Estimated by a model fitted to DFT

CuAu (101) in contact with IrSi (011); estimated r²SCAN+rVV10 (remark: this method has passed no lab check, and failed one on pairs that react); separation work 2.57 J/m2
TaB (010) (Cmcm)/YGe (010) (Cmcm) interface; estimated r²SCAN+rVV10; ideal work of separation (W_sep) 3.46 J/m2
Be (10-11) (P63/mmc)/TaN (100) (Fm-3m) interface; estimated r²SCAN+rVV10; ideal work of separation (W_sep) 2.64 J/m2
TiIr3 (100) (Pm-3m)/YSi2 (101) (I41/amd) interface; estimated r²SCAN+rVV10; ideal work of separation (W_sep) 5.12 J/m2
HfN (100) (Fm-3m)/Yb (111) (Fm-3m) interface; estimated r²SCAN+rVV10; ideal work of separation (W_sep) 1.69 J/m2
LiBr (110) (Fm-3m)/SrTa2O6 (100) (Pnma) interface; estimated r²SCAN+rVV10; ideal work of separation (W_sep) 1.05 J/m2
Sn (100) in contact with SrO (001); estimated r²SCAN+rVV10 (remark: this method failed a lab check: a work of adhesion's change between two substrates); separation work 0.67 J/m2
P6/mmm YSi2(11-20) on P213 PtAl(111); estimated r²SCAN+rVV10; ideal work of separation (W_sep) 3.06 J/m2
Fd-3m Ge(110) on Fm-3m HfO2(110); estimated r²SCAN+rVV10; ideal work of separation (W_sep) 0.97 J/m2
P4/mbm Mo3B2(100) on Pmn21 Cu3AsS4(110); estimated r²SCAN+rVV10 (remark: this method failed a lab check: work of separation); ideal work of separation (W_sep) 2.99 J/m2
SrNbO3 (010) (Pnma)/YPt3 (110) (Pm-3m) interface; estimated r²SCAN+rVV10; ideal work of separation (W_sep) 3.29 J/m2
Cmc21 Ge2ON2(110) on C2/c Y2MoO6(010); estimated r²SCAN+rVV10; ideal work of separation (W_sep) 1.87 J/m2
P21/c MoO2(100) on P63/mmc Mg(0001); estimated r²SCAN+rVV10; ideal work of separation (W_sep) 1.87 J/m2
Sr (111) in contact with Nb2C (01−12); estimated r²SCAN+rVV10 (remark: this method has passed no lab check, and failed one on pairs that react); separation work 1.79 J/m2
LaAlO3 (110) (Pm-3m)/Ca3SiO (100) (Pnma) interface; estimated r²SCAN+rVV10; ideal work of separation (W_sep) 1.13 J/m2
YSi2 (001) (I41/amd)/SnF3 (100) (Fm-3m) interface; estimated r²SCAN+rVV10 (remark: this method failed a lab check: work of separation); ideal work of separation (W_sep) 0.62 J/m2
Hf (10-11) (P63/mmc)/RbTbSe2 (0001) (R-3m) interface; estimated r²SCAN+rVV10 (remark: this method failed a lab check: work of separation); ideal work of separation (W_sep) 0.4 J/m2
LaPd3 (110) (Pm-3m)/TaS2 (0001) (P63/mmc) interface; estimated r²SCAN+rVV10; ideal work of separation (W_sep) 2.01 J/m2
Ti (0001) (P63/mmc)/Hf2Ge (112) (I4/mcm) interface; estimated r²SCAN+rVV10; ideal work of separation (W_sep) 3.96 J/m2
Rh (111) (Fm-3m)/ZnPtF6 (01-12) (R-3) interface; estimated r²SCAN+rVV10 (remark: this method failed a lab check: work of separation); ideal work of separation (W_sep) 0.86 J/m2
Tl (0001) in contact with CaSnO3 (001); estimated r²SCAN+rVV10 (remark: this method failed a lab check: a work of adhesion's change between two substrates); separation work 0.77 J/m2
Pm-3m Ti3AlC(100) on C2/m CuNbO3(110); estimated r²SCAN+rVV10 (remark: this method failed a lab check: work of separation); ideal work of separation (W_sep) 2.63 J/m2
TaN (100) (Fm-3m)/TiO (20-1) (C2/m) interface; estimated r²SCAN+rVV10; ideal work of separation (W_sep) 1.76 J/m2
RuO2 (110) (P42/mnm)/BeF2 (10-11) (P3121) interface; estimated r²SCAN+rVV10 (remark: this method failed a lab check: work of separation); ideal work of separation (W_sep) 0.8 J/m2
Re (0001) (P63/mmc)/Cr3C2 (001) (Pnma) interface; estimated r²SCAN+rVV10; ideal work of separation (W_sep) 5.2 J/m2
SmRh (110) (Pm-3m)/TaNi3 (001) (Pmmn) interface; estimated r²SCAN+rVV10; ideal work of separation (W_sep) 3.43 J/m2
InAs (110) (F-43m)/Mg3NF3 (100) (Pm-3m) interface; estimated r²SCAN+rVV10; ideal work of separation (W_sep) 0.51 J/m2
Fd-3m LaMg2(111) on P63/mmc ZrNi3(10-11); estimated r²SCAN+rVV10; ideal work of separation (W_sep) 3.61 J/m2
NiSb (0001) (P63/mmc)/TaO2 (110) (P42/mnm) interface; estimated r²SCAN+rVV10; ideal work of separation (W_sep) 1.93 J/m2
Au (111) (Fm-3m)/Co (0001) (P63/mmc) interface; estimated r²SCAN+rVV10; ideal work of separation (W_sep) 2.97 J/m2
Ti2GaN (0001) (P63/mmc)/CeO2 (111) (Fm-3m) interface; estimated r²SCAN+rVV10 (remark: this method failed a lab check: work of separation); ideal work of separation (W_sep) 3.76 J/m2
AcH2 (110) (Fm-3m)/NiSb (10-11) (P63/mmc) interface; estimated r²SCAN+rVV10; ideal work of separation (W_sep) 1.84 J/m2